Machine-learning estimates, not calculations

[ML-HSE06] α-Al2O3 [R-3c], Se on O's site next to a vacancy of O: pairing energy (positive = bound) for (Se_O-V_O)^{1+} formed from Se_O^{0} + V_O^{1+} = 0.87 eV
[estimated HSE06] monoclinic ordered Hf0.5Zr0.5O2 [Pc], O interstitial neighboring a Si atom occupying a Hf lattice site, ordered alloy structure: pairing energy (positive = bound) for (Si_Hf-O_i)^{2-} formed from Si_Hf^{0} + O_i^{2-} = 0.92 eV
[ML-HSE06] zinc-blende InP [F-43m], Hf on In's site next to interstitial In (remark: shallow levels aren't counted): (2+/1+) defect level above the top of the valence band = 1.25 eV
[ML-HSE06] InGaZnO4 [P2/m], Al on Ga's site next to Ga on Zn's site, an ordered alloy: pairing energy (positive = bound) for neutral pair from neutral constituents = 0.02 eV
[estimated HSE06] rutile TiO2, F atom occupying an O lattice site neighboring a Ba atom occupying a Ti lattice site (remark: shallow levels aren't counted): (1+/1-) defect level below the bottom of the conduction band = 2.37 eV
[ML-estimated r²SCAN] CaF2 [Fm-3m], La migration by the interstitial mechanism, fluorite-type, charge +3: migration barrier = 3.03 eV
[estimated HSE06] zinc-blende GaAs [F-43m], Sc atom occupying a Ga lattice site neighboring a Mg atom occupying a Ga lattice site: pairing energy (positive = bound) for (Mg_Ga-Sc_Ga)^{1-} formed from Mg_Ga^{1-} + Sc_Ga^{0} = 0 eV
[ML-HSE06] 2H-AlN, W atom occupying an Al lattice site neighboring a Sc atom occupying an Al lattice site: pairing energy (positive = bound) for (Sc_Al-W_Al)^{2-} formed from Sc_Al^{0} + W_Al^{2-} = 0.47 eV
[ML-HSE06] cubic Te1 Zn1 [F-43m], Ta atom occupying a Zn lattice site neighboring a K atom occupying a Zn lattice site: pairing energy (positive = bound) for neutral pair from neutral constituents = 2.06 eV
[ML-predicted r²SCAN] wurtzite ZnO, V_Zn-mediated Fe_Zn diffusion, doubly negative: migration barrier = 1.01 eV
[estimated HSE06] Cu2O [Pn-3m], Cl on O's site next to K on Cu's site: pairing energy (positive = bound) for (Cl_O-K_Cu)^{1-} formed from Cl_O^{1-} + K_Cu^{0} = 0.16 eV
[surrogate r²SCAN] zircon-type HfSiO4, diffusion of interstitial Lu, triply positive: migration barrier = 1.28 eV
[ML-HSE06] zinc-blende AlAs, F interstitial neighboring a Be interstitial: pairing energy (positive = bound) for (Be_i-F_i)^{1-} formed from Be_i^{0} + F_i^{1-} = 0.38 eV
[ML-predicted r²SCAN] zinc-blende ZnSe, diffusion of interstitial Ru, net charge +4: migration barrier = 1.47 eV
[ML-predicted HSE06] monoclinic ZrO2 [P21/c], Sr atom occupying a Zr lattice site neighboring a Sn atom occupying a Zr lattice site (remark: shallow levels aren't counted): (1+/0) defect level above the top of the valence band = 0.41 eV
[estimated HSE06] h-BN [P63/mmc], Ta atom occupying a B lattice site neighboring a Na atom occupying a B lattice site: pairing energy (positive = bound) for (Na_B-Ta_B)^{0} formed from Na_B^{1-} + Ta_B^{1+} = 3.72 eV
[estimated r²SCAN] WS2 [P63/mmc], Hf migration by the interstitial mechanism, bulk 2H, charge +2: migration barrier = 1.49 eV
[ML-HSE06] m-HfO2, C interstitial neighboring a Ta atom occupying a Hf lattice site: pairing energy (positive = bound) for Fermi level at the host's own trapped hole's level = -0.8 eV
[ML-predicted HSE06] cubic BAs [F-43m], Sr on B's site next to interstitial C: pairing energy (positive = bound) for (Sr_B-C_i)^{0} formed from Sr_B^{0} + C_i^{0} = 0.83 eV
[ML-HSE06] C [Fd-3m], Ag on C's site next to Be on C's site: pairing energy (positive = bound) for (Ag_C-Be_C)^{1-} formed from Ag_C^{0} + Be_C^{1-} = 5.25 eV
[surrogate HSE06] sinoite (Si2N2O), Si vacancy neighboring a N antisite on the O site: pairing energy (positive = bound) for (N_O-V_Si)^{1+} formed from N_O^{0} + V_Si^{1+} = 2.62 eV
[estimated HSE06] 4H-SiC [P63mc], Li interstitial neighboring a B atom occupying a C lattice site: pairing energy (positive = bound) for EF at midgap = 1.03 eV
[ML-estimated r²SCAN] rock-salt MgO, diffusion of interstitial Fe, singly positive: migration barrier = 0.41 eV
[ML-predicted HSE06] bixbyite In2O3, O vacancy neighboring a P atom occupying an O lattice site: pairing energy (positive = bound) for neutral pair from neutral constituents = 1.94 eV
[ML-HSE06] β-Si3N4, Sn atom occupying a Si lattice site neighboring a S atom occupying a N lattice site: pairing energy (positive = bound) for (S_N-Sn_Si)^{1+} formed from S_N^{1+} + Sn_Si^{0} = 0.06 eV
[estimated HSE06] wurtzite GaN [P63mc], Y atom occupying a Ga lattice site neighboring a Si atom occupying a Ga lattice site: pairing energy (positive = bound) for (Si_Ga-Y_Ga)^{1+} formed from Si_Ga^{1+} + Y_Ga^{0} = 0.14 eV
[surrogate r²SCAN] fcc Cu, V_Cu-mediated Lu_Cu diffusion: migration barrier = 1.01 eV
[ML-HSE06] zinc-blende GaSb [F-43m], F interstitial neighboring a W atom occupying a Ga lattice site: pairing energy (positive = bound) for EF at the VBM = 0.29 eV
[surrogate HSE06] CuAu-type In0.5Ga0.5As, Ti atom occupying an In lattice site neighboring a P atom occupying a Ga lattice site, ordered alloy structure: pairing energy (positive = bound) for neutral pair from neutral constituents = 0.17 eV
[surrogate HSE06] beta-Ga2O3 [C2/m], Mo atom occupying a Ga lattice site neighboring a Cl atom occupying an O lattice site: pairing energy (positive = bound) for Fermi level at the host's own trapped hole's level = -1.36 eV
[ML-estimated HSE06] diamond cubic Si, Pt at a substitutional site neighboring Ge at a substitutional site: pairing energy (positive = bound) for neutral pair from neutral constituents = 0.1 eV
[surrogate r²SCAN] bixbyite Y2O3, diffusion of interstitial Co, singly negative: migration barrier = 1.13 eV